Machine-learning estimates, not calculations

A Na_Si substitution beside iron at a silicon site in zircon-type HfSiO4 was studied in ML-predicted HSE06, where its binding energy (positive if they attract) (between neutral defects) equals 0.92 eV.
Li on the Hf site next to a V_Hf vacancy in monoclinic HfO2 was studied in estimated HSE06, where its pair binding energy at total charge -3 equals 1.07 eV.
Within estimated HSE06, interstitial N directly beside an empty Al lattice site in wurtzite AlN [P63mc] is found to have a binding energy (Fermi level at the valence band's top) of 3.41 eV.
Within ML-estimated HSE06, a Sc_Al substitution next to interstitial iron in rhombohedral LaAlO3 [R-3c] is found to have a binding energy of the pair in charge state +3 of 0.22 eV.